# Properties predicted by machine learning for known or invented materials (not first-principles results)

- orthorhombic Au5Ir8CuTaSr (space group Pnnm, #58): ML-r²SCAN width of hyperbolic range 0.000 eV
- BiNbO4 (space group I41/amd): ML-r²SCAN total infrared intensity 8583 km/mol